# Machine-learning estimates for possibly hypothetical materials

With ML-r²SCAN+rVV10, we obtain for Ti₁₃U₂O₃₂ (C2) a bulk modulus K of 180 GPa.